These calculated values have been blurred a little, so none is exact.

What does approximate r2SCAN give for the W_sep (unrelaxed) of crystalline Ta3HfC4 on top of a-ZrO2, interfacial oxygen 7 nm⁻² (remark: a learned potential made the glass)? 3.2 J m-2.
Q: What is the approximate HSE06 E_b (energy released on pairing) for Fermi energy at the valence band edge for a vacant S site paired with P replacing S (Va_S–P_S) in 2H-MoS2 (No. 194)? A: about 0.26 eV.
Next is the As-doped a-Ti0.50Si0.50/Si contact (sample 15, dopant on Si site 8 in the film, coordination 7 Ti + 2 Si), where approximate r2SCAN (Ansatz, on VASP's structure) puts the segregation energy E_seg from the bulk at about -1.4 eV.
For N on O's site next to Si on Sc's site in cubic Sc2O3 (Ia-3), the approximate HSE06 E_b (energy released on pairing) for N_O[3+] + Si_Sc[+] → (N_O–Si_Sc)[4+] is about 1.02 eV.
Note on the a-Zr0.8Mg0.2O1.8/monolayer MoS2 interface (remark: a learned potential made the glass; this method failed its lab check): valence band offset (barrier for holes from MoS2 into Zr0.8Mg0.2O1.8) with approximate r2SCAN with hybrid band edges is about 1.60 eV.
What does approximate r2SCAN give for the diffusion activation energy of migration of the Ag_Nb–Va_Nb pair in Nb (No. 229, bcc)? about 2.69 eV.
Here the E_mig along [0 0 1] for Zr_i migration in HfO2 (No. 29, polar orthorhombic, q = +4) (remark: r2SCAN's barrier changed by +0.48 eV from the smaller supercell to the larger, so it may not be converged in the cell's size) is given by approximate HSE06 as about 2.32 eV.
The approximate r2SCAN number for the migration barrier in all three dimensions of migration of the Ru_Nb–Va_Nb pair in Nb (No. 229, bcc) is 1.73 eV.
The entry for In0.4375Ga0.5625As0.5P0.5/In0.1875Al0.3125Ga0.5As on a (001) InP substrate records the approximate HSE06 + SOC VBO (In0.4375Ga0.5625As0.5P0.5 − In0.1875Al0.3125Ga0.5As) as about 0.0 eV.
Using approximate HSE06, we find that the trap depth E_c − E_t (0/-) for F replacing O paired with Al replacing Y (F_O–Al_Y) in cubic Y2O3 (No. 206) is -0.50 eV.
Question: For Zn0.75Cd0.25S0.5Se0.5/GaAs on a (110) GaAs substrate (remark: this method failed a lab check: barrier for electrons), what is the CBO (GaAs − Zn0.75Cd0.25S0.5Se0.5) in approximate HSE06 + SOC? Answer: about 0.29 eV.
According to approximate HSE06, the E_b (energy released on pairing) for Fermi energy at mid-gap for a F interstitial paired with Zn replacing In (F_i–Zn_In) in bixbyite In2O3 (No. 206) (remark: Zn_In–F_i can rearrange into a lower defect; F_i can rearrange into a lower defect) equals about -0.4 eV.
What does approximate HSE06 give for the E(dopant in Al0.25Ga0.75As) − E(dopant in GaAs) of Be_Al or Be_Ga at the Al0.25Ga0.75As/GaAs(001) interface (1.56·10¹⁴ at./cm²)? about 0.06 eV.
We consider the Si0.75Ge0.25/Si(110) heterostructure with an interfacial Ge or Si atom replaced by Zn (0.6·10¹⁴ at./cm²) (remark: the alloy is an ordered stand-in), for which the approximate r2SCAN energy of segregation to the interface from within Si0.75Ge0.25 is 0.04 eV.
